ordered KBr$_{0.2}$Cl$_{0.8}$ (C2/m)
functional: ML-r2SCAN
formation energy per atom: -2.21 eV atom⁻¹

MgH$_{26}$C$_{14}$S$_{2}$O$_{20}$ (P$\bar{1}$)
functional: ML-r2SCAN+rVV10
formation energy per atom: -0.84 eV atom⁻¹

CoNi$_{8}$Sc$_{3}$ (R3m)
functional: ML-r2SCAN
formation energy per atom: -0.36 eV atom⁻¹

TiPd2Pt5 (I4/mmm)
functional: ML-r2SCAN
formation energy per atom: -0.51 eV atom⁻¹

O$_{4}$Se$_{8}$Sm$_{7}$V (Pbam)
functional: ML-r2SCAN
formation energy per atom: -2.67 eV atom⁻¹

ordered Cd$_{0.2}$Zn$_{0.8}$Te (I$\bar{4}$m2)
functional: ML-r2SCAN
formation energy per atom: -0.55 eV atom⁻¹

As$_{6}$Ca$_{3}$Sb$_{4}$Sn$_{6}$ (P2/m)
functional: ML-r2SCAN
formation energy per atom: -0.43 eV atom⁻¹

SrTe$_{3}$Zr (Pnma)
functional: ML-r2SCAN+rVV10
formation energy per atom: -1.41 eV atom⁻¹

GaIr$_{3}$La$_{6}$ (P2$_{1}$/m)
functional: ML-r2SCAN
formation energy per atom: -0.69 eV atom⁻¹

Sb8Mo5W5Se2 (P4/mmm)
functional: ML-r2SCAN
formation energy per atom: -0.05 eV atom⁻¹

ordered PdTe$_{0.25}$Se$_{0.75}$ (Pm)
functional: ML-r2SCAN
formation energy per atom: -0.32 eV atom⁻¹

NSn$_{2}$Ti$_{2}$ (P6$_{3}$/mmc)
functional: ML-r2SCAN
formation energy per atom: -0.86 eV atom⁻¹

Al$_{3}$BiSe$_{4}$ (I4/mmm)
functional: ML-r2SCAN+rVV10
formation energy per atom: -0.60 eV atom⁻¹

Sr3Ir2N4 (C2/c)
functional: ML-r2SCAN
formation energy per atom: -0.57 eV atom⁻¹

ClGa$_{2}$Se (Pnma)
functional: ML-r2SCAN+D4
formation energy per atom: -0.74 eV atom⁻¹

MgAsSbO6 (P312)
functional: ML-r2SCAN
formation energy per atom: -1.82 eV atom⁻¹